B₂S₃ in Cmcm by ML-r2SCAN → r2SCAN electronic dielectric constant 4.56
SrMg₃(CO₃)₄ in R32 by ML-HSE06 → electronic part of the relative permittivity (ε_el) 2.57
Zn₂Ni₂O₅ in C2/m by ML-r2SCAN+U and HSE06 → electronic part of the relative permittivity (ε_el) 6.41
NaV₂MoS₃O₁₄ in C2/c by ML-r2SCAN+U → electronic part of the relative permittivity (ε_el) 3.33